| Crystal | Symmetry | Case | Functional | Result |
|---|---|---|---|---|
| Re3Zn3N (rhenium zinc nitride) | P-4m2 | - | ML-r2SCAN | Debye velocity 3.16 km/s |
| Cu3TmS4 | P-43m | - | ML-r2SCAN | ε_2^inter(3 eV) 1.24 |
| CaAl2F8 (calcium aluminum fluoride) | C2/c | - | ML-r2SCAN shifted to the HSE06 gap | absorption threshold for vertical transitions at α = 10 μm⁻¹ 10.62 eV |
| TiInSi3 (titanium indium silicide) | Cmcm | - | ML-r2SCAN | bulk modulus of elasticity 102 GPa |
| Zr3MnPtAlO | F-43m | - | ML-r2SCAN | density ρ 8.28 g/cm3 |
| intermetallic Sr3NiZn | Cmcm | - | ML-r2SCAN | reflectivity at 633 nm 58.5 % |
| intermetallic GaIrIn | Fddd | - | ML-r2SCAN | average interband contribution to Im(ε) in the 800–2500 nm range 31.4 |
| K3MgTi7O16 (potassium magnesium titanium oxide) | Cm | - | ML-r2SCAN+U shifted to the HSE06 gap | absorption threshold for vertical transitions at α = 1 μm⁻¹ 1.27 eV |
| cubic Ar(110) grown on olivine-type Ca2GeO4(010) | - | - | ML-r2SCAN+rVV10 | shortest nearest-neighbour distance across the interface 3.12 Å |
| Ba2Zn(BO3)2 | C2/m | La on Ba's site | ML-r2SCAN, against HSE06's band edges | depth ΔE of the deepest defect level from the closer of E_c and E_v 0.98 eV |
| In2TiS5 (indium titanium sulfide) | C2/m | - | ML-r2SCAN | r2SCAN band gap before spin-orbit correction 0.80 eV |
| Lu2Zr2O7 (lutetium zirconium oxide) | Fd-3m | - | ML-r2SCAN | estimated lowest direct energy gap with spin–orbit effects 3.51 eV |
| LaPaO4 | P21/c | - | ML-DD-r2SCANH with spin-orbit coupling | energy by which the lowest direct gap exceeds the band gap with the DD-r2SCANH functional 0.053 eV |
| ordered NaInSe0.5S1.5 | C2 | - | ML-r2SCAN+rVV10 and r2SCAN | longitudinal d_max 20.1 pC/N |
| Sb3Te2 | Amm2 | - | ML-r2SCAN | single-crystal elastic constant C12 28 GPa |
| GaBr2 (gallium bromide) | C2/c | - | ML-r2SCAN shifted to the HSE06 gap | refractive index n (λ → ∞) 2.04 |
| intermetallic SrMgAu4Sn2 | P3m1 | - | ML-r2SCAN | product of resistivity and mean free path 18.0 ×10⁻¹⁶ Ω m² |
| ordered AlAs0.25P0.75 | Pmn2_1 | - | ML-r2SCAN+rVV10 shifted to the HSE06 gap | coefficient of direct absorption for 589 nm light 0.0 per μm |
| intermetallic ZrCoPdIn | P2 | - | ML-r2SCAN | reflectivity at 633 nm 50.5 % |
| NiGe(011) with a CuZn(110) overlayer | - | - | ML-r2SCAN+rVV10 | interfacial distance 1.73 Å |
| YO2 (yttrium oxide) | P-1 | for T = 300 K | ML-r2SCAN | lattice thermal conductivity at a grain size of 100 nm 4.30 W m⁻¹ K⁻¹ |
| YFe2BeSi (yttrium iron beryllium silicide) | I4mm | - | ML-r2SCAN | formation energy per atom including spin-orbit coupling -0.30 eV atom⁻¹ |
| intermetallic Sr2Pb3Ga4Al | P-4m2 | - | ML-r2SCAN | lowest plasmon energy 12.1 eV |
| InCo7SbPd4 | I4/m | - | ML-r2SCAN | visible light transmittance of a 10 nm film 24.0 % |